Ti5ZnGa3 (P63/mcm, No. 193) by ML-r2SCAN meta-GGA -> ΔHf -0.45 eV atom⁻¹
orthorhombic scandium(III) selenide (001)/monoclinic AlGa3N4(010) [wurtzite (11-20)] interface by ML-r2SCAN+rVV10 (remark: this method failed a lab check) -> W_sep 1.16 J/m2
La5Ga3 (P63/mcm), (21-30) surface by ML-r2SCAN+rVV10 -> work function φ 3.01 eV
diyttrium carbide/gallium nitride (000-1) contact by ML-r2SCAN with HSE06 band edges (remark: this method failed a lab check) -> Schottky barrier to the conduction band 0.37 eV
Ga2Sn11Se3S12 (Pmna, No. 53), (111) slab by ML-r2SCAN+rVV10 -> E_surf 0.38 J/m2
Ni4ZnB4 (Immm, No. 71) by ML-r2SCAN meta-GGA -> ΔHf -0.17 eV atom⁻¹
Pb2B2H7 (P21/c, No. 14) by ML-r2SCAN meta-GGA -> optical dielectric constant calculated with r2SCAN 5.02
HfZrAl4O10 (P3c1) by ML-r2SCAN meta-GGA -> hole eff. mass 2.91 mₑ